ML estimates for possibly hypothetical materials (not first-principles results)

## LaPuSe (P4/nmm)
ML-r2SCAN+rVV10 results
interband ε2 (1.5 eV): 18.1

## NiPdS₂ (P1̄)
ML-r2SCAN results
interband ε2 (1.5 eV): 16.6

## Ge₆Sb₂S (P6̄2m)
ML-r2SCAN results
interband ε2 (1.5 eV): 29.1

## Sc6Ga2Sb (R-3)
ML-r2SCAN results
interband ε2 (1.5 eV): 24.5

## WCuGe₂ (P4/nmm)
ML-r2SCAN results
interband ε2 (1.5 eV): 23.1

## ZrAg₂₂ (Fd3̄m)
ML-r2SCAN results
interband ε2 (1.5 eV): 22.3

## La4Sn10SbTe2AsSe12 (P2/m)
ML-r2SCAN+rVV10 results
interband ε2 (1.5 eV): 16.1

## YMg₈Ca₄ (I4/mmm)
ML-r2SCAN results
interband ε2 (1.5 eV): 16.8

## Sr3Ca3Ag5 (I4/mmm)
ML-r2SCAN results
interband ε2 (1.5 eV): 7.2

## I₂Cu₂O₅ (Cmcm)
ML-r2SCAN+rVV10 results
interband ε2 (1.5 eV): 4.55

## Ca₂Pd₃Zn₄Ga (P4̄m2)
ML-r2SCAN results
interband ε2 (1.5 eV): 20.7

## LaTa₃Ti₃B₂ (I4/mmm)
ML-r2SCAN results
interband ε2 (1.5 eV): 26.8

## Sr₃Ga₃Ge₂ (Cmcm)
ML-r2SCAN results
interband ε2 (1.5 eV): 15.7

## BaMg4Zn2 (R-3m)
ML-r2SCAN results
interband ε2 (1.5 eV): 24.2

## Ti₄MnNb₂ (C2/m)
ML-r2SCAN results
interband ε2 (1.5 eV): 29.8

## Mn3Mg3RhSn2 (P-62m)
ML-r2SCAN results
interband ε2 (1.5 eV): 24.3

## Hf₃Sc₃Ru₂N₄ (P4̄2m)
ML-r2SCAN results
interband ε2 (1.5 eV): 17.9

## Y₄Ag₃Pd₉Rh₈ (Pm)
ML-r2SCAN results
interband ε2 (1.5 eV): 29.1

## V₂GaSnTe₄ (I4₁/a)
ML-r2SCAN+rVV10 results
interband ε2 (1.5 eV): 11.5

## La₂Pt₄AuP₃ (P4̄m2)
ML-r2SCAN results
interband ε2 (1.5 eV): 15.7

## Ca₆Si₇Ni₂Rh (P3m1)
ML-r2SCAN results
interband ε2 (1.5 eV): 15.0

## BaLa₃Si₈ (P4̄m2)
ML-r2SCAN results
interband ε2 (1.5 eV): 24.2

## Ca₂InN (Cmcm)
ML-r2SCAN results
interband ε2 (1.5 eV): 9.2

## Zr3TiNbBeB9 (Pm)
ML-r2SCAN results
interband ε2 (1.5 eV): 24.0